Surrogate-model predictions

According to estimated r2SCAN+rVV10, the Pm-3m MgAg(100)/Pm-3m BaSnO3(100) interface (remark: this method failed a lab check: work of separation) has a work of separation (WoS) of 2.5 J m-2. At the estimated r2SCAN+rVV10 level, the Fd-3m LaPt2(111)/Cmcm CaAg(001) interface shows a work of separation (WoS) of 1.9 J m-2. According to estimated r2SCAN+rVV10, the Im-3m Na(100)/Pm-3m BaMoO3(100) interface has a work of separation (WoS) of 1.4 J m-2. At the estimated r2SCAN+rVV10 level, the Pnnm CrB4(101)/P4/mmm FeNi(001) interface shows a work of separation (WoS) of 4.5 J m-2. At the estimated r2SCAN+rVV10 level, the Fd-3m PrMg2(110)/Imma BaPbO3(100) interface (remark: this method failed a lab check: work of separation) shows a work of separation (WoS) of 4.3 J m-2. At the estimated r2SCAN+rVV10 level, the P4_2/mnm MoO2(100)/Fm-3m Co2MnAl(100) interface shows a work of separation (WoS) of 2.8 J m-2. At the estimated r2SCAN+rVV10 level, the Pbca ZnAs(010)/Fm-3m NaI(110) interface shows a work of separation (WoS) of 0.4 J m-2. At the estimated r2SCAN+rVV10 level, P63/mmc Nb4AlC3(0001) on Fm-3m Na2S(111) (remark: this method failed a lab check: work of separation) shows a work of separation (WoS) of 0.8 J m-2.